Within ML-r2SCAN, Mg3HfTi2N6 (C2/m) is found to have a predicted gap slope with log volume of 0.98 eV.